ML estimates for materials that may not exist (not simulated directly)

[ML-DFT (r2SCAN)] Ba2MgZn4In3 (#115): longitudinal sound speed = 3.55 km/s
[ML-DFT (r2SCAN)] Mn5CuAu2 (#139): longitudinal sound speed = 4.24 km/s
[ML-DFT (r2SCAN)] Rh2Co2Ni (Immm): longitudinal sound speed = 5.75 km/s
[ML-DFT (r2SCAN)] CaLa2Mg (#123): longitudinal sound speed = 3.41 km/s
[ML-DFT (r2SCAN)] ScPt5B (#123): longitudinal sound speed = 4.60 km/s
[ML-r2SCAN+U] Li2NbO(P2O7) (#14): longitudinal sound speed = 6.08 km/s
[ML-DFT (r2SCAN)] Pd2SnGe (Pbcm): longitudinal sound speed = 4.32 km/s
[ML-DFT (r2SCAN)] Y2Ge6Al (#164): longitudinal sound speed = 4.59 km/s
[ML-DFT (r2SCAN)] Pt2AgAu3 (Amm2): longitudinal sound speed = 3.56 km/s
[ML-r2SCAN+rVV10] C12H12Y2N2O16 (#2): longitudinal sound speed = 4.80 km/s
[ML-DFT (r2SCAN)] Ca3Pd7In2 (#166): longitudinal sound speed = 4.36 km/s
[ML-DFT (r2SCAN)] Ta8Fe2AsP (#124): longitudinal sound speed = 5.01 km/s
[ML-r2SCAN+rVV10] Mg4LaS5 (#167): longitudinal sound speed = 6.18 km/s
[ML-DFT (r2SCAN)] La3PdO6 (#176): longitudinal sound speed = 5.39 km/s
[ML-r2SCAN+rVV10] PrZr2H17C11O9 (#1): longitudinal sound speed = 4.33 km/s
[ML-r2SCAN+rVV10] Pt3NiTe8 (#12): longitudinal sound speed = 3.24 km/s
[ML-DFT (r2SCAN)] Sr2ZnGa7 (P4mm): longitudinal sound speed = 4.21 km/s
[ML-r2SCAN+U] La2HfVO6 (#146): longitudinal sound speed = 5.61 km/s
[ML-DFT (r2SCAN)] Ca2PdIn8 (#123): longitudinal sound speed = 3.56 km/s
[ML-DFT (r2SCAN)] Tm2CaSi2 (#127): longitudinal sound speed = 4.88 km/s
[ML-DFT (r2SCAN)] BaCaGa4O8 (#44): longitudinal sound speed = 5.55 km/s
[ML-DFT (r2SCAN)] Zr4MoZn3 (P4/mmm): longitudinal sound speed = 4.95 km/s
[ML-DFT (r2SCAN)] TiZn4CuPt2 (I-42m): longitudinal sound speed = 4.45 km/s
[ML-DFT (r2SCAN)] Ir4AuLa5 (P4/mmm): longitudinal sound speed = 3.26 km/s